ML estimates (not simulated directly).

[ML-HSE06 + spin-orbit coupling] Ga0.1875In0.8125As–Al0.125In0.875P heterointerface, coherently strained to (001)-oriented In0.75Al0.25As (remark: this method failed a lab check): valence band lineup (In0.8125Ga0.1875As measured from In0.875Al0.125P) = 0.39 eV
[ML-r²SCAN] Y10Bi8O27 (P1, #1): static εr = 19.6
[ML-r²SCAN+rVV10] CsTaNb6S14 (P-6, #174): incompressibility = 33.9 GPa
[ML-r²SCAN] Nb3W3Ta2 (P6/mmm, #191): shear modulus μ = 75 GPa